CaSc3Ru (space group Pm-3m) was studied in ML-r2SCAN, where its second-order elastic constant C44 equals 21.3 GPa.